{"compound": "Sr3Al on amorphous Al2O3 with 7 O/nm² between them", "method": "ML-DFT-r2SCAN", "remark": "a learned potential made the glass; this method failed a lab check", "effective metal work function [eV]": 3.2}
{"compound": "InSi deposited on HfO2", "method": "ML-DFT-r2SCAN", "remark": "a learned potential made the glass; this method failed a lab check", "effective metal work function [eV]": 3.9}
{"compound": "Ti3Fe deposited on SiO2", "method": "ML-DFT-r2SCAN", "remark": "a learned potential made the glass; this method failed a lab check", "effective metal work function [eV]": 3.7}
{"compound": "SrIr deposited on SiO2", "method": "ML-DFT-r2SCAN", "remark": "a learned potential made the glass; this method failed a lab check", "effective metal work function [eV]": 2.9}
{"compound": "crystalline Nb3VN4 deposited on Al2O3, interfacial oxygen 4.5 nm⁻²", "method": "ML-DFT-r2SCAN", "remark": "a learned potential made the glass; this method failed a lab check", "effective metal work function [eV]": 5.3}
{"compound": "CoOs deposited on Al2O3", "method": "ML-DFT-r2SCAN", "remark": "a learned potential made the glass; this method failed a lab check", "effective metal work function [eV]": 4.6}
{"compound": "Ti3Zn deposited on ZrO2", "method": "ML-DFT-r2SCAN", "remark": "a learned potential made the glass; this method failed a lab check", "effective metal work function [eV]": 3.8}
{"compound": "crystalline CuRu on amorphous Al2O3 with 7 O/nm² between them", "method": "ML-DFT-r2SCAN", "remark": "a learned potential made the glass; this method failed a lab check", "effective metal work function [eV]": 6.1}
{"compound": "LaPt deposited on Al2O3", "method": "ML-DFT-r2SCAN", "remark": "a learned potential made the glass; this method failed a lab check", "effective metal work function [eV]": 3.4}
{"compound": "crystalline Nb3Al deposited on HfO2", "method": "ML-DFT-r2SCAN", "remark": "a learned potential made the glass; this method failed a lab check", "effective metal work function [eV]": 3.8}
{"compound": "Zr3Ga on amorphous HfO2", "method": "ML-DFT-r2SCAN", "remark": "a learned potential made the glass; this method failed a lab check", "effective metal work function [eV]": 3.5}
{"compound": "crystalline Ir3Ni on amorphous ZrO2 with 4.5 O/nm² between them", "method": "ML-DFT-r2SCAN", "remark": "a learned potential made the glass; this method failed a lab check", "effective metal work function [eV]": 5.4}
{"compound": "crystalline HfNbN2 deposited on ZrO2, interfacial oxygen 7 nm⁻²", "method": "ML-DFT-r2SCAN", "remark": "a learned potential made the glass; this method failed a lab check", "effective metal work function [eV]": 4.5}
{"compound": "Sc3Bi deposited on Al2O3, interfacial oxygen 7 nm⁻²", "method": "ML-DFT-r2SCAN", "remark": "a learned potential made the glass; this method failed a lab check", "effective metal work function [eV]": 3.4}
{"compound": "PbMo deposited on ZrO2", "method": "ML-DFT-r2SCAN", "remark": "a learned potential made the glass; this method failed a lab check", "effective metal work function [eV]": 4.2}
{"compound": "crystalline YZrN2 deposited on Al2O3", "method": "ML-DFT-r2SCAN", "remark": "a learned potential made the glass; this method failed a lab check", "effective metal work function [eV]": 3.1}
{"compound": "Ag3Nb deposited on HfO2", "method": "ML-DFT-r2SCAN", "remark": "a learned potential made the glass; this method failed a lab check", "effective metal work function [eV]": 3.9}
{"compound": "crystalline WAlC2 deposited on Al2O3, interfacial oxygen 4.5 nm⁻²", "method": "ML-DFT-r2SCAN", "remark": "a learned potential made the glass; this method failed a lab check", "effective metal work function [eV]": 4.1}
{"compound": "largely disordered IrY on amorphous HfO2", "method": "ML-DFT-r2SCAN", "remark": "a learned potential made the glass; this method failed a lab check", "effective metal work function [eV]": 3.5}
{"compound": "crystalline YZrN2 deposited on SiO2", "method": "ML-DFT-r2SCAN", "remark": "a learned potential made the glass; this method failed a lab check", "effective metal work function [eV]": 3.0}
{"compound": "Pd3Lu deposited on Al2O3", "method": "ML-DFT-r2SCAN", "remark": "a learned potential made the glass; this method failed a lab check", "effective metal work function [eV]": 4.4}
{"compound": "crystalline NbZrC2 deposited on ZrO2, interfacial oxygen 7 nm⁻²", "method": "ML-DFT-r2SCAN", "remark": "a learned potential made the glass; this method failed a lab check", "effective metal work function [eV]": 3.7}
{"compound": "largely disordered CaCd on amorphous ZrO2 with 4.5 O/nm² between them", "method": "ML-DFT-r2SCAN", "remark": "a learned potential made the glass; this method failed a lab check", "effective metal work function [eV]": 3.6}
{"compound": "crystalline PtC deposited on HfO2, interfacial oxygen 4.5 nm⁻²", "method": "ML-DFT-r2SCAN", "remark": "a learned potential made the glass; this method failed a lab check", "effective metal work function [eV]": 5.0}